Estimates, from a fitted model

# ML-estimated band gap [eV]; ML-estimated melting point [K]
Li0.0352Ga0.815Cu0.8448Ge0.17S2 | 2.15 1300
Cd2Nb3O10Rb | 3.42 1500
As5Ba3In3 | 0.63 1400
Zn1.1Cu1.85Si0.03Sn0.97S4.1 | 1.52 1300
AsCdRbS5Si | 2.80 960
Si0.96Ge0.04O2 | 8.28 1400
La2Na2O12PbSn3 | 3.24 1800
AlSe4V | 0.97 1100
La1.6Gd0.4VCoO6 | 0.74 1900
Eu0.7Er0.3HgTlS4 [Ama2, #40] | 1.67 1100
SrHgRu0.01Ge0.99Se4 | 2.32 1100
LiGa2CuS4 | 2.97 1400
Y0.3Er0.7O1.4H0.2 [Fm-3m, #225] | 4.71 2300
AsMg3Sb | 0.82 1400
Cu3O4Ta | 1.88 1500
BiClS2Zn | 1.82 970
In2AgAsS2 | 1.17 1200
Cs0.54Rb0.46PtI3 [Pnma, #62] | 1.50 740
CdCsTe3Y | 1.82 1300
Cu2Ga2GeS6 | 2.28 1200
Ti0.97Si0.03S2 | 0.79 1400
CuInNa2S3 | 2.03 1100
Ge0.1Eu0.9Se0.8S0.2 | 1.71 1800
Hf2MnN2S2 | 2.06 2100